Estimates, from a fitted model

By comparison, the ML-estimated formation enthalpy of Yb₅Al₃ is -0.36 eV per atom.
By comparison, the ML-estimated formation enthalpy of CSe is 0.59 eV per atom.